Compound & Symmetry & Case & Method & Remark & Result \\
\hline
La2ZnO4 & Pnma & - & ML-r2SCAN meta-GGA & - & mean lattice thermal conductivity with one isotope of each element at 300 K by the Boltzmann equation in r2SCAN 4 W/(m K) \\
Sc$_5$B$_4$C$_6$ & #65 & - & ML-r2SCAN meta-GGA & - & plasma frequency 3.2 eV \\
Ta$_5$N$_6$(0001) (P6$_3$/mcm)/ScNi$_2$(111) (Fd$\bar{3}$m) interface & - & - & ML-r²SCAN+rVV10 & this method failed a lab check & work of separation 3.8 J/m² \\
Si(001) covered by ZrZn$_2$, with Ga segregation & - & - & ML-r2SCAN meta-GGA & - & interface energy 0.4 J/m² \\
amorphous In55Ga40Zn5 oxide & - & - & ML-r²SCAN+rVV10 & a learned potential made the glass & density 6.2 g/cm³ \\
ThS$_3$ & #11 & at 300 K & ML-r²SCAN+rVV10 & - & isotopically pure lattice thermal conductivity 7 W/(m K) \\
P-6m2 NbN(10-10) on I41/amd TiO2(101) & - & - & ML-r²SCAN+rVV10 with HSE06 band edges & this method failed a lab check & electron barrier 0.6 eV \\
Ba5SrZn6 & Cmmm & - & ML-r2SCAN meta-GGA & - & bulk modulus 23 GPa \\